| Compound | Space group | Case | Method | Remark | Result |
|---|---|---|---|---|---|
| perovskite KTaO3(110)/zinc-blende ZnTe(110) | - | - | ML-r2SCAN+rVV10 | this method failed a lab check | interface separation energy 0.6 J/m² |
| AuGaS2 | Cc | substitutional N on the S site, optimal growth conditions for forming the defect | ML-r2SCAN with HSE06 band edges | further charges may be stable | formation energy (EF = Eg/2) 2.5 eV |
| LaNiSi | I41md | (112) facet | ML-RPBE | - | E_ads(N) from RPBE -0.9 eV |
| Fm-3m Au(110) on F-43m TaRuSb(110) | - | - | ML-r2SCAN+rVV10 | this method failed a lab check | interface separation energy 2.8 J/m² |